Approximate values from a learned model.

[ML-r2SCAN] MoSb gate electrode on HfSiO4 (remark: a learned potential made the glass): unrelaxed work of separation = 0.16 J/m²
[ML-r2SCAN] crystalline WAlN2 gate electrode on HfO2 (remark: a learned potential made the glass): unrelaxed work of separation = 2.88 J/m²
[ML-r2SCAN] crystalline Lu on amorphous HfSiO4 (remark: a learned potential made the glass): unrelaxed work of separation = 4.01 J/m²
[ML-r2SCAN] WSi on amorphous ZrO2 (remark: a learned potential made the glass): unrelaxed work of separation = 1.68 J/m²
[ML-r2SCAN] W3Ru gate electrode on Al2O3 (remark: a learned potential made the glass): unrelaxed work of separation = 2.32 J/m²
[ML-r2SCAN] NiZn gate electrode on ZrO2 (remark: a learned potential made the glass): unrelaxed work of separation = 1.19 J/m²
[ML-r2SCAN] AlBe gate electrode on ZrO2, with 2 interfacial O atoms per nm² (remark: a learned potential made the glass): unrelaxed work of separation = 3.21 J/m²
[ML-r2SCAN] Mo3Co gate electrode on ZrO2 (remark: a learned potential made the glass): unrelaxed work of separation = 2.92 J/m²
[ML-r2SCAN] largely disordered Nb3Pt gate electrode on SiO2 (remark: a learned potential made the glass): unrelaxed work of separation = 2.32 J/m²
[ML-r2SCAN] PtNb on amorphous HfO2 (remark: a learned potential made the glass): unrelaxed work of separation = 2.97 J/m²
[ML-r2SCAN] Sr3Ba gate electrode on ZrO2 (remark: a learned potential made the glass): unrelaxed work of separation = 3.03 J/m²
[ML-r2SCAN] BiTa on amorphous ZrO2 with 4.5 O/nm² between them (remark: a learned potential made the glass): unrelaxed work of separation = 2.10 J/m²
[ML-r2SCAN] PdW gate electrode on HfO2 (remark: a learned potential made the glass): unrelaxed work of separation = 1.56 J/m²
[ML-r2SCAN] largely disordered HfTi on amorphous Al2O3 with 7 O/nm² between them (remark: a learned potential made the glass): unrelaxed work of separation = 2.67 J/m²
[ML-r2SCAN] ZnAg gate electrode on SiO2 (remark: a learned potential made the glass): unrelaxed work of separation = 0.09 J/m²
[ML-r2SCAN] crystalline NbTaN2 gate electrode on SiO2 (remark: a learned potential made the glass): unrelaxed work of separation = 0.54 J/m²
[ML-r2SCAN] crystalline Ti3Ag gate electrode on Al2O3, with 4.5 interfacial O atoms per nm² (remark: a learned potential made the glass): unrelaxed work of separation = 2.79 J/m²
[ML-r2SCAN] largely disordered Hf3Ir gate electrode on HfSiO4 (remark: a learned potential made the glass): unrelaxed work of separation = 3.31 J/m²
[ML-r2SCAN] crystalline Mn3MoN4 gate electrode on Al2O3 (remark: a learned potential made the glass): unrelaxed work of separation = 1.40 J/m²
[ML-r2SCAN] Ni3Zn gate electrode on HfSiO4 (remark: a learned potential made the glass): unrelaxed work of separation = 0.88 J/m²
[ML-r2SCAN] OsTi gate electrode on HfSiO4 (remark: a learned potential made the glass): unrelaxed work of separation = 2.44 J/m²
[ML-r2SCAN] largely disordered Al on amorphous ZrO2 (remark: a learned potential made the glass): unrelaxed work of separation = 2.26 J/m²
[ML-r2SCAN] PtSc on amorphous ZrO2 (remark: a learned potential made the glass): unrelaxed work of separation = 3.35 J/m²
[ML-r2SCAN] crystalline Ti3HfC4 on amorphous HfSiO4 (remark: a learned potential made the glass): unrelaxed work of separation = 1.15 J/m²